Estimates, from a fitted model

Columns: ML-estimated band gap [eV]; ML-estimated polycrystalline Young's modulus [GPa]
NbGdCa2O6 | 4.06 183
CdFeClO2 | 2.05 68
Cd4Ge0.7Sn0.3Se6Ni0.005 | 1.66 41.3
Cs2SnI5.59Br0.41 | 1.25 13.4
AlHgPSe | 1.74 77
SrTa1.94Nb0.06Bi2O9 (space group Cmc21) | 4.05 144
Hg2Cd9Te6I6Cl4 | 2.32 26.2
CuYbO3 | 1.48 163
Tl3AsSe4 | 1.28 17.0
La0.2Nd1.8Se4O15 (space group P-1) | 4.82 63
TiNF | 2.06 195
Fe0.85Mn0.15S | 0.93 83
Cd0.62Zn0.38O | 2.84 107
Ca2Nd2HfO7 | 5.13 179
SrSe2 | 1.76 59
ErGa3S6 | 2.82 68
TlNaSiO4 (space group Pnma) | 3.31 87
SrCaAl2Ge2N6 | 3.80 201
CuGaLa3S7 | 2.46 81
WS1.1Se0.9 | 1.84 98
Zn2CdMg2Se5 | 2.88 53
AlMgSbSe (space group R3m) | 2.12 56
RbGeCl0.9Br2.1 | 2.88 16.4
NiRbI3 | 1.48 18.6
Na0.2Ag0.8TlO2 | 1.63 59
Cs2GeSe3 (space group C2/m) | 2.34 16.3
IrMnCaO6 | 0.50 116
FeZnTi4O10 | 1.74 171
PbRb2GeSe4 | 1.75 24.7
In0.3Ga0.7As0.22P0.78 | 1.99 110
Tl0.95Ag0.05Sc5Se8 | 1.21 75
Ca3Au0.2Sb1.8 | 0.98 63